Surrogate-model predictions

ML-estimated r2SCAN+rVV10 run on P6_3/mmc V2GaC(0001) on Pm-3n Mo3Si(100) finished: work per unit area to separate the interface into two free surfaces = 5.16 J/m^2
ML-estimated r2SCAN+rVV10 run on Cmcm YGe3(010) on P2_1/m ZrSe3(101) (remark: this method failed a lab check: work of separation) finished: work per unit area to separate the interface into two free surfaces = 2.87 J/m^2
ML-estimated r2SCAN+rVV10 run on P63/mmc CrSb(10-10) on Fm-3m YSe(100) finished: work per unit area to separate the interface into two free surfaces = 1.16 J/m^2
ML-estimated r2SCAN+rVV10 run on I4/mmm Gd2BiO2(001) on P-3m1 AgScSe2(0001) (remark: this method failed a lab check: work of separation) finished: work per unit area to separate the interface into two free surfaces = 1.87 J/m^2